Machine-learning estimates for possibly hypothetical materials (not simulated directly).

With ML-r²SCAN+rVV10 with HSE06 band edges, we obtain for Fm-3m SnTe(110) on P31c Ge3N4(10-10) a valence band step from Ge₃N₄ to SnTe of 2.04 eV.
Calculations on Fm-3m ThO2(111) on Pnma MoO3(100) with ML-r²SCAN+rVV10 with HSE06 band edges yield a valence band step from MoO₃ to ThO₂ of 2.32 eV.